formula & space group & method & reflectance below the gap \\
\hline
Hf(SeO3)2 & P21/c & ML-hybrid DFT (HSE06) & 0.08 \\
NaSmP4O12 & C2/c & ML-hybrid DFT (HSE06) & 0.051 \\